# Learned estimates of DFT results for possibly hypothetical materials (not calculations)

Co3ZnAl4 in P4/mmm by ML-r2SCAN meta-GGA → spectral reflectance R(λ) at 633 nm 54.0 %